Rough figures, taken from calculations and perturbed at random

Q: What does approximate HSE06 give for a complex of Si replacing Hf and Ta replacing Hf in ordered Hf0.5Zr0.5O2 (Pc, no. 7) (atomically ordered alloy) (remark: some electrons of Si_Hf–Ta_Hf(-2) may be the host's own; some electrons of Si_Hf(-2) may be the host's own)?
A: The binding energy (positive if they attract) (Si_Hf(-2) + Ta_Hf(0) → Si_Hf–Ta_Hf(-2)) is 0.37 eV.

Q: What does approximate HSE06 give for Ga replacing Mg in periclase (MgO)?
A: The transition level below conduction band (+1/-1) is 1.02 eV.

Task: estimate the approximate HSE06 result for a complex of Ge replacing Al and Zr replacing Al in sapphire (Al2O3).
Answer: transition level above valence band (-1/-2) 6.57 eV

Task: estimate the approximate HSE06 result for F on C's site next to P on Si's site in 4H-SiC (P63mc).
Answer: binding energy (positive if they attract) (F_C(-1) + P_Si(+1) → F_C–P_Si(0)) 1.32 eV

Q: What does approximate HSE06 give for a complex of S replacing N and a missing B atom in c-BN (remark: v_B(-3) may not be converged)?
A: The binding energy (positive if they attract) (S_N(+1) + v_B(-3) → S_N–v_B(-2)) is 4.43 eV.

Q: What does approximate r2SCAN give for vacancy-assisted diffusion of substitutional Sc on Zr sites in monoclinic ZrO2 (net charge -5) (remark: The guest and the vacancy have formal charges of one sign, so they may repel, and be kept together only by the definition)?
A: The migration barrier (along [0 0 1]) is 2.25 eV.

Q: What does approximate HSE06 give for N on O's site next to interstitial Li in monoclinic HfO2 (P21/c) (remark: some electrons of N_O–Li_i(-2) may be the host's own)?
A: The transition level above valence band (0/-2) is 5.81 eV.

Task: estimate the approximate HSE06 result for migration of the O interstitial in zinc-blende ZnTe (doubly negative).
Answer: migration barrier (in all three dimensions) 1.76 eV

Q: What does approximate HSE06 give for migration of the O interstitial in zinc-blende GaAs (net charge 0)?
A: The migration barrier (in all three dimensions) is 1.39 eV.

Task: estimate the approximate r2SCAN result for Ta migration by the interstitial mechanism in GeO2 (P3121) (α-quartz, charge +5) (remark: r2SCAN's barrier changed by +0.38 eV from the smaller supercell to the larger, so it may not be converged in the cell's size).
Answer: migration barrier (in all three dimensions) 1.61 eV

Task: estimate the approximate HSE06 result for Al on Y's site next to a vacancy of O in cubic Y2O3 (Ia-3).
Answer: transition level below conduction band (+2/+1) 1.69 eV

Q: What does approximate HSE06 give for a complex of C replacing Si and a missing Ge atom in zinc-blende Si0.5Ge0.5 (F-43m, no. 216) (atomically ordered alloy) (remark: C_Si–v_Ge(-2) can rearrange into a lower defect; C_Si(0) can rearrange into a lower defect; v_Ge(-2) can rearrange into a lower defect)?
A: The binding energy (positive if they attract) (C_Si(0) + v_Ge(-2) → C_Si–v_Ge(-2)) is 0.45 eV.